A fitted model's guesses for known or invented materials (not calculations):

| crystal | space group | theory | ΔE_f [eV/atom] |
|---|---|---|---|
| Ca2Cu2I5O | C2/m | ML-r2SCAN+rVV10 | -1.30 |
| Pt8Zr | I4/mmm | ML-DFT-r2SCAN | -0.55 |
| N3P2ScY4Zr4 | P4/nbm | ML-r2SCAN+rVV10 | -1.40 |
| Ce3PbTe2 | C2/m | ML-DFT-r2SCAN | -1.37 |